Learned estimates of DFT results for known or invented materials

MgOTeZn in R3m
functional: ML-r2SCAN+rVV10
remark: without LO-TO splitting
top zone-centre optical mode: 501 cm⁻¹

Ga4GeSSb2 in I-42m
functional: ML-r2SCAN meta-GGA
remark: without LO-TO splitting
top zone-centre optical mode: 295 cm⁻¹

Mn3MoO18Ta3Zn3 in Ama2
functional: ML-r2SCANh
remark: without LO-TO splitting
top zone-centre optical mode: 892 cm⁻¹

La3LiS7Sn in P63
functional: ML-r2SCAN meta-GGA
remark: without LO-TO splitting
top zone-centre optical mode: 406 cm⁻¹

In3AsSSe2 in Cmmm
functional: ML-r2SCAN+rVV10
remark: without LO-TO splitting
top zone-centre optical mode: 292 cm⁻¹

Ba3CuO5Sr in P4/nmm
functional: ML-r2SCAN+U
remark: without LO-TO splitting
top zone-centre optical mode: 510 cm⁻¹

Ag3P2Rb3 in R-3m
functional: ML-HSEsol
remark: without LO-TO splitting
top zone-centre optical mode: 330 cm⁻¹

LiCa2CuSeS2 in R3m
functional: ML-r2SCAN meta-GGA
remark: without LO-TO splitting
top zone-centre optical mode: 373 cm⁻¹

CaMg4S3Se2 in P43
functional: ML-r2SCAN meta-GGA
remark: without LO-TO splitting
top zone-centre optical mode: 351 cm⁻¹

Ca2HfSnN4 in C2/m
functional: ML-r2SCAN+rVV10
remark: without LO-TO splitting
top zone-centre optical mode: 634 cm⁻¹

Ag6F21Na3Pd2Ti in R3m
functional: ML-r2SCAN meta-GGA
remark: without LO-TO splitting
top zone-centre optical mode: 602 cm⁻¹

F12Li7Ni in R-3
functional: ML-r2SCAN+U
remark: without LO-TO splitting
top zone-centre optical mode: 614 cm⁻¹

Mg2SrTeSe2 in Cmc21
functional: ML-r2SCAN+rVV10
remark: without LO-TO splitting
top zone-centre optical mode: 304 cm⁻¹

HfMnO3 in P1
functional: ML-r2SCAN+U
remark: without LO-TO splitting
top zone-centre optical mode: 698 cm⁻¹

Sc17Sr2 in P63/mmc
functional: ML-r2SCAN meta-GGA
remark: without LO-TO splitting
top zone-centre optical mode: 235 cm⁻¹

Ca3Nb20Se32Sr in Imm2
functional: ML-r2SCAN meta-GGA
remark: without LO-TO splitting
top zone-centre optical mode: 325 cm⁻¹

GaGeO3 in P-31m
functional: ML-r2SCAN meta-GGA
remark: without LO-TO splitting
top zone-centre optical mode: 786 cm⁻¹

RbAl(O2)2 in I41/a
functional: ML-r2SCANh
remark: without LO-TO splitting
top zone-centre optical mode: 1064 cm⁻¹

LuBiS3 in P4/mmm
functional: ML-r2SCAN+rVV10
remark: without LO-TO splitting
top zone-centre optical mode: 304 cm⁻¹

F6NiSrZn in P-31c
functional: ML-r2SCAN+U
remark: without LO-TO splitting
top zone-centre optical mode: 475 cm⁻¹

C15H9NO2 in P-1
functional: ML-r2SCAN meta-GGA
remark: without LO-TO splitting
top zone-centre optical mode: 3185 cm⁻¹

Br8Ca3Sn in P63/mmc
functional: ML-r2SCAN+rVV10
remark: without LO-TO splitting
top zone-centre optical mode: 238 cm⁻¹

BaMnO8ZnZr in Pnma
functional: ML-HSE06 hybrid DFT
remark: without LO-TO splitting
top zone-centre optical mode: 931 cm⁻¹

V2MoSnO6 in P1
functional: ML-r2SCAN+U
remark: without LO-TO splitting
top zone-centre optical mode: 662 cm⁻¹